Estimates, from a fitted model

For each compound: ML-estimated static dielectric constant; ML-estimated Debye temperature [K]; ML-estimated electronic permittivity; ML-estimated fundamental gap [electron volts]
GeH2SO5 = 6.5 412 2.80 5.99
Co6Zn9Ge2O22 = 11.9 488 4.55 2.35
CaMo0.9W0.1O4 = 10.4 391 3.79 4.37
Ni5Nb2P2O15 = 9.4 510 3.84 3.22
SrAs2P6H4O19 = 6.8 347 2.71 5.17
ZnHg2TeO6 (space group C2/m) = 12.7 243 4.44 2.72
CaAl4S7 = 10.7 352 4.62 4.06
RhIr2Rb3F14 = 5.5 215 2.56 1.69
Bi0.94Rh0.06NbCu0.007V0.006O4.022 = 48.5 336 5.7 2.67
Al0.96In0.04N = 9.4 891 4.25 5.54
Ho3Cu9H19O19F8 = 7.8 419 2.92 3.31
AlBa3B3O9 = 9.7 359 2.94 6.10
Mg2LuO4 = 12.9 525 3.37 5.39
BiWCoO6 = 39.0 357 6.2 2.09
SrTa0.08Ti0.92P2O8 = 11.1 489 3.19 3.36
Al0.4Sc0.6N (space group P6_3mc) = 27.4 772 6.5 3.08
Sr2HoNbO6 = 28.3 445 4.19 3.91
Nb4SrO11 (space group P6_322) = 47.0 387 5.0 3.63
AgSb0.24Nb0.76O3 = 80 374 5.6 2.74
FeNa2B5O10 = 6.9 533 2.72 2.81
Co4TeRuO9 = 12.8 459 5.5 1.45
Ge0.25Zr0.245Te0.005Hf0.25Sn0.25O2 = 18.0 498 4.22 4.93
GaSmGe2O7 = 10.9 438 3.36 4.93
Ag3NiYO6 = 14.4 301 8.3 0.84
Nb3Sr3FeO12 = 29.0 442 4.63 2.57
Ce2MgSnO6 = 19.1 456 4.05 2.54
InSrBa2P3 = 18.6 242 8.6 1.07
Cd3Lu6K2I3F23 = 8.4 228 2.52 5.07
MoAl2La2O9 (space group P-1) = 16.2 438 3.86 3.33
TaTiAl0.85Fe0.15O6 = 30.3 608 4.89 2.88
CuSr2Si2O7 = 7.9 460 2.88 3.25
NdSiTaO6 = 24.8 454 3.90 4.55